To the reader: each result here is what a machine-learned model estimates the named functional would give, not a calculation or measurement. Some random noise has been added.

This section concerns Si with an interstitial F atom sitting right next to a substitutional Fe atom, whose pair dissociation energy (energy needed to split the neutral pair into isolated neutral defects) in estimated HSE06 is about 1.0 eV.
For reference, the estimated HSE06 binding energy (separated minus paired, all defects neutral) for a pair of adjacent defects in Ge comprising an extra Nb atom between lattice sites and substitutional Sn is 0.45 eV.
For the binding energy (energy released when two neutral defects form a neutral pair) of a single Ta atom replacing Ge in the first coordination shell of the Li_i defect in SiGe, ordered as zinc blende (the real alloy is random), estimated HSE06 yields about 0.72 eV.
We consider an extra B atom between lattice sites held at the Sn2V cluster in Si (remark: all defects neutral), for which the estimated HSE06 binding energy of the added interstitial is 5.7 eV.
Estimated HSE06 puts the neutral binding energy (referenced to the two isolated neutral defects, positive if pairing is favoured) for the Zr_i defect and the Ag_i defect side by side in SiGe (F-43m) at about 0.8 eV.
The pair binding energy (neutral charge states, negative if unbound) obtained with estimated HSE06 for Nb at an interstitial site adjacent to substitutional Na in silicon is 3.1 eV.
For the defect-pair binding energy (all species neutral, positive for attraction) of substitutional P and the Ni_i defect side by side in silicon, estimated HSE06 yields 0.89 eV.
We consider a complex of Zr on the Si sublattice and the N interstitial at nearest-neighbour separation in SiGe, ordered as zinc blende (the real alloy is random), for which the estimated HSE06 neutral complex binding energy is 2.1 eV.
The estimated HSE06 number for the neutral-pair binding energy (positive when the pair is more stable than its separate neutral parts) of Cu substituting for Si and vanadium on the Si sublattice on neighbouring sites in silicon is 1.9 eV.
For the overall cluster binding energy (all species neutral, positive when more stable than the fully separated parts) for the vacancy-centred Be2S2V cluster in Si, the estimated HSE06 value is 8.8 eV.
Evaluating the pairing energy (isolated neutral defects minus neutral pair, positive if bound) for the first-neighbour pair formed by Al occupying one Si site and one Cl atom in an interstitial position in silicon with estimated HSE06 gives 1.4 eV.
Using estimated HSE06, we find that the pair binding energy for the La-on-Ge substitution directly beside a substitutional Zn atom in germanium (remark: all defects neutral) is 1.15 eV.
We consider a complex of Fe substituting for Ge and Y substituting for Si at nearest-neighbour separation in SiGe (F-43m), for which the estimated HSE06 neutral-state binding energy is 2.1 eV.
At the estimated HSE06 level, the binding energy (neutral pair relative to its separate neutral parts, positive if bound) for Pt substituting for Ge adjacent to Cu substituting for Si in SiGe is 0.5 eV.
